Machine-learning estimates for materials that may not exist

- orthorhombic ZrVNi (Fmmm, orthorhombic): ML-DFT-r2SCAN Drude plasma energy ħΩ_p 2.59 eV
- Ba8GaAg2 (C2): ML-DFT-r2SCAN Drude plasma energy ħΩ_p 1.19 eV
- hexagonal Sc₂CuAl₃ (P6₃/mmc, hexagonal): ML-DFT-r2SCAN Drude plasma energy ħΩ_p 3.74 eV
- tetragonal Na₂La₂Hg₃ (I4/mmm, tetragonal): ML-DFT-r2SCAN Drude plasma energy ħΩ_p 3.26 eV
- cubic Zn₂CuAgBi₄Ir₂ (Pm3̄m, cubic): ML-DFT-r2SCAN Drude plasma energy ħΩ_p 4.42 eV
- monoclinic Pu₄Ta₃As₂N₂O₃ (C2/m, monoclinic): ML-r²SCAN, from the Fermi surface mean plasma frequency 1.25 eV
- cubic Hf₂NiRu (Fm3̄m, cubic): ML-DFT-r2SCAN Drude plasma energy ħΩ_p 4.32 eV
- Cr3Ge2Te4 (Cm): ML-DFT-r2SCAN Drude plasma energy ħΩ_p 1.44 eV
- orthorhombic La₃Cu₄Ge₄ (Immm, orthorhombic): ML-DFT-r2SCAN Drude plasma energy ħΩ_p 2.88 eV
- cubic Sm₂Co₃In₅ (I4̄3m, cubic): ML-DFT-r2SCAN Drude plasma energy ħΩ_p 1.56 eV
- trigonal Ca₃Pt₄Ag₁₂ (P312, trigonal): ML-DFT-r2SCAN Drude plasma energy ħΩ_p 4.38 eV
- monoclinic Sc₃AsN (Cm, monoclinic): ML-DFT-r2SCAN Drude plasma energy ħΩ_p 2.08 eV
- orthorhombic La₂RhIrIn₄ (Amm2, orthorhombic): ML-DFT-r2SCAN Drude plasma energy ħΩ_p 3.50 eV
- MnCoNi2Si2 (R-3): ML-DFT-r2SCAN Drude plasma energy ħΩ_p 2.85 eV
- orthorhombic ZrSc₅Mo₆ (Immm, orthorhombic): ML-DFT-r2SCAN Drude plasma energy ħΩ_p 4.09 eV
- tetragonal LaMg₆Ge₂ (P4/mmm, tetragonal): ML-DFT-r2SCAN Drude plasma energy ħΩ_p 4.25 eV
- Ni2Sb3S (Pm): ML-DFT-r2SCAN Drude plasma energy ħΩ_p 3.95 eV
- monoclinic Ru₂P₂Se (P2₁, monoclinic): ML-r²SCAN+rVV10 Drude plasma energy ħΩ_p 1.69 eV
- monoclinic CaZr₂S₄ (P2/m, monoclinic): ML-r²SCAN+rVV10, from the Fermi surface mean plasma frequency 3.62 eV
- hexagonal YbMgGa₄ (P6̄m2, hexagonal): ML-DFT-r2SCAN Drude plasma energy ħΩ_p 3.43 eV
- monoclinic Co₃Ni₄Ir₄Pt (P2₁/c, monoclinic): ML-DFT-r2SCAN Drude plasma energy ħΩ_p 4.00 eV
- ScMn7Fe5 (Imm2): ML-DFT-r2SCAN Drude plasma energy ħΩ_p 1.83 eV
- hexagonal Ac₂CuTe₂S₂ (P6̄, hexagonal): ML-DFT-r2SCAN Drude plasma energy ħΩ_p 2.47 eV
- tetragonal PtRhIr₆ (P4/mmm, tetragonal): ML-DFT-r2SCAN Drude plasma energy ħΩ_p 8.23 eV